Learned estimates of DFT results for possibly hypothetical materials (not first-principles results).

We ran ML-r²SCAN with spin–orbit coupling on hexagonal BaAl12O19 (P63/mmc) and found that its spin splitting of the conduction band is 0.0 meV. We ran ML-r²SCAN with spin–orbit coupling on orthorhombic Sb3O7Cl (Pnma) and found that its spin splitting of the conduction band is 0.0 meV.